GaFeO₃ (space group R32, No. 155) by ML-r²SCAN -> average energy of the polar longitudinal-optic modes 75 meV
Y₂MgSc₁₄Ga₇ (space group Cccm, No. 66) by ML-r2SCAN+rVV10 -> total DOS at the Fermi energy 0.7 per eV per atom